Surrogate-model predictions

Formula & Theory & Remark & Work of separation W$_{sep}$ [J/m^2] \\
\hline
film of YB$_4$(001) [P4/mbm] on SrO(100) [Fm$\bar{3}$m] & ML-r2SCAN+rVV10 & this method failed a lab check: work of separation & 2.73 \\
Fm-3m Pt(100) on Pm-3m AuZn(111) & ML-r2SCAN+rVV10 & - & 3.73 \\
film of Y$_2$C(10$\bar{1}$4) [R$\bar{3}$m] on Ta$_3$Al$_2$C(100) [P4$_1$32] & ML-r2SCAN+rVV10 & - & 3 \\
film of BiVO$_4$(010) [C2/c] on MnS(100) [Fm$\bar{3}$m] & ML-r2SCAN+rVV10 & - & 1.08 \\